Approximate values from a learned model for real and hypothetical materials.

compound  symmetry  system  functional  IP [eV]
(01-15) HfK2F6 surface  P-3m1  from the bulk band edges  ML-r²SCAN  9.55